Within ML-r2SCAN+rVV10 and r2SCAN, Sr3As4 (Fdd2) is found to have a size of hydrostatic d of 1.51 pC/N. Within ML-DFT-r2SCAN, Sr3Au4Fe4 (R-3c) is found to have a states at the Fermi level of 0.593 per eV per atom. Within ML-DFT-r2SCAN, ZrNiIn2 (Cmcm) is found to have a states at Fermi level with spin-orbit coupling of 0.407 per eV per atom. Within ML-DFT-r2SCAN, rhombohedral Cl18 Cs2 Pd6 Sn1 (R-3) is found to have a predicted gap slope with log volume of 0.63 eV. Within ML-r2SCAN+rVV10, monoclinic Br5 Cd2 K1 (P21/m) is found to have a hole density of states mass of 5.3 m_e. Within ML-r2SCAN+U, orthorhombic Cu1 F4 Zn1 (Cmmm) is found to have a distance to the next conduction band of its spin of 2.43 eV. Within ML-r2SCAN+rVV10 shifted to the HSE06 gap, Tl6AgAs3Au2Se12 (P-1) is found to have an onset of direct absorption at 1 per μm of 1.74 eV. Within ML-DFT-r2SCAN, monoclinic Ba8 Ca1 Sr2 (C2/m) is found to have a plasmonic quality −ε1/ε2 at 633 nm of 0.88. orthorhombic Cu2 Mg3 Mn3 O8 (C2221) was studied in ML-DFT-r2SCAN, where its largest shear d equals 2.13 pC/N. Within ML-DFT-r2SCAN, hexagonal Al1 Au1 Zr1 (P-6m2) is found to have a states at Fermi level of 0.504 per eV per atom. Within ML-DFT-r2SCAN, trigonal Eu7 Ni7 Pd1 Yb1 (P3m1) is found to have an interband ε2 (1 eV) of 30.5. trigonal Cd1 Cl2 O2 (P-3m1) was studied in ML-r2SCAN+rVV10, where its volume equals 20.0 Å³ per atom.